Estimates, from a fitted model

# ML-estimated lattice component of the thermal conductivity [W/(m K)]; ML-estimated heat of formation [eV per atom]; ML-estimated polycrystalline shear modulus [GPa]; ML-estimated Debye temperature θ_D [K]; ML-estimated thermal conductivity [W/(m K)]
In0.7Ga0.3P 33 -0.40 38 330 15.7
Sm0.135Pr0.765Ce4Sb12 1.1 -0.84 33 210 4.53
BaScSn 2.6 -0.72 25 210 1.79
La3VAg5 1.2 -0.17 17 150 3.68
Hf5Lu2Al 4.8 -0.21 46 220 10.4
Pb0.85Sn0.15S 0.8 -0.49 27 200 0.79
TaPtTi 7.7 -0.65 80 290 11.4
Ba3AlSb3 0.9 -1.05 18 180 0.84
P2Te3 0.9 0.04 17 180 1.65
TiCd2N2 5.7 -0.57 67 370 5.4
CuIn0.05Al0.95Te2 5.2 -0.46 24 230 4.10
Ir0.98Pt0.02Sb3 7.7 -0.45 64 270 13.5
CrGe2 3.5 -0.04 90 470 3.87
MgZr(FeSb)2 3.2 -0.43 49 310 2.21
Sm2Rh3Pd9P7 2.4 -0.84 56 280 7.6
Ta0.81IrSb0.9P0.1 4.1 -0.49 67 250 3.52
Ba0.735Ca0.245Fe4Sb12.08 1.7 -0.21 52 290 1.79
Pr6CoTe2 1.9 -0.78 23 180 1.51
AgSnAsSe4 0.51 -0.26 14 180 0.484
Pb0.82Ge0.18S 0.58 -0.47 18 180 0.61
ZrCo0.76Ir0.24Sb 10 -0.85 80 360 11.1
RuAl3 4.5 -0.53 79 490 9.8
Mg2Co5Ge6 3.6 -0.25 68 400 19.4
Zr6CdS2 5.0 -0.94 56 280 6.6